Estimates, from a fitted model

Each compound, then its ML-estimated atomic volume [Å³ per atom]
CaAlH2Cl3O2 (P-1): 16.05
Na4H6AlFO6: 10.52
Pr3ReSi2Se8Cl5: 26.3
ZnAg2C4N4O4: 15.36
Si7Pt3O20: 11.15
TbIO: 24.0
KIn3O5: 13.99
Ni5Se4Cl2O12 (P21/c, No. 14): 13.88
GaCuH8C4F4: 10.27
Si2O3F6: 14.10
Eu3SiH9Cl3O2: 14.32
PrPbCd2: 25.9
AlC7FH4La4O: 13.54
AuC2Se2ClO4F8: 15.80
Zn3CdIn4S10: 22.7
TaBiF8: 15.32
RbH3CSO4: 13.13
Ni1.65Ir0.35B: 9.43
B8C6FeH27P2S: 9.75
P0.85Ga0.15: 19.74
Ga2BiTe4Cl7: 31.3
RbHgGe3S3N3 (P21/m, No. 11): 20.4
HfGePdAs: 17.13
Eu2MgMnS5: 21.5